Output of a DFT surrogate for known or invented materials

ML-r2SCAN+rVV10 run on CaO2 (001) on top of BiO2 (111) (remark: this method failed a lab check) finished: work of separation W_sep = 0.7 J/m2
ML-r2SCAN+rVV10 run on CaSc2O4 (100) on top of Te (10-10) (remark: this method failed a lab check) finished: work of separation W_sep = 0.4 J/m2
ML-r2SCAN+rVV10 run on AlSb (100) on top of trigonal SiO2 (10-11), coincidence cell 2 (remark: this method failed a lab check) finished: work of separation W_sep = 2.1 J/m2
ML-r2SCAN+rVV10 run on Ca2Ge (100) on top of AlGaAs2 (112) [zincblende (110)] (remark: this method failed a lab check) finished: work of separation W_sep = 1.2 J/m2
ML-r2SCAN+rVV10 run on IrO2 (100) on top of Na3Sb (0001) (remark: this method failed a lab check) finished: work of separation W_sep = 1.7 J/m2
ML-r2SCAN+rVV10 run on Mo3B2 (110) on top of MgO (100) (remark: this method failed a lab check) finished: work of separation W_sep = 1.2 J/m2
ML-r2SCAN+rVV10 run on Pnma LaCrO3(100) on P4/nmm LiOH(001) (remark: this method failed a lab check) finished: work of separation W_sep = 0.6 J/m2
ML-r2SCAN+rVV10 run on Pm-3m ThRh3(111) on Cmcm Ca3VN3(010) (remark: this method failed a lab check) finished: work of separation W_sep = 1.7 J/m2